* V₁₀Mn₆Ti₉O₃₀ (P4₁): ML-r²SCAN bulk modulus K 176 GPa
* Y₂CaSe₃ (P-3m1): ML-r2SCAN+rVV10 Drude plasma frequency 3.67 eV
* LaPd2Zn2 (P21/m), (013) surface: ML-r²SCAN work function φ 3.63 eV
* In0.5Ga0.5As0.9375Sb0.0625/AlP on GaAs(110): ML-HSE06 + SOC (remark: this method failed a lab check) conduction band offset ΔEc (positive if lower in In₀.₅Ga₀.₅As₀.₉₃₇₅Sb₀.₀₆₂₅) 0.14 eV
* BeMgTe₂ (I-42d): ML-r²SCAN (remark: without LO-TO splitting) highest optical phonon frequency at Γ 439 cm-1
* TcKRb₂O₄ (I-4): ML-r²SCAN ΔHf -1.71 eV per atom
* (110) Zr₄Mg₂Hf₅Sb₃C₃ surface (P1): ML-GGA-PBEsol work function φ 3.59 eV
* MnTaS4 (P2/m): ML-r2SCAN+rVV10 modulus of rigidity 23.3 GPa
* (001) LaSnTe₃Pd₂ surface (Cmcm): ML-r²SCAN work function φ 4.61 eV
* FeNi3 (Pm-3m), (111) surface: ML-r²SCAN H₂O adsorption energy (r2SCAN) -0.53 eV
* Au₃Pd₄YO₁₂ (Im-3): ML-r²SCAN bulk modulus K 202 GPa
* Ru₄ThAs₁₀P₂ (Pmmm): ML-HSE estimated VBM–CBM gap 0.44 eV
* R-3m Bi2Se3(0001) on P-3m1 HfS2(0001): ML-r2SCAN+rVV10 with HSE06 band edges valence band offset ΔEv (positive if lower in HfS₂) 0.94 eV
* SrF₂ (strontium fluoride) (Fm-3m), neutral vacant Sr site (Va_Sr), Sr-rich: ML-r²SCAN defect formation energy 15.15 eV
* RuZr₇Ba₁₆O₃₂ (P4/mmm): ML-GGA-PBEsol ΔHf -3.06 eV per atom
* two-layer SiP: ML-r2SCAN+rVV10 (remark: this method failed a lab check) work of separation 0.255 J m⁻²